Estimated by a model fitted to DFT

ML-predicted HSE06 run on zinc-blende GaAs, Mn on Ga's site next to a vacancy of As finished: stabilization energy of the pair in Mn_Ga(-1) + v_As(-1) → Mn_Ga–v_As(-2) = 0.5 eV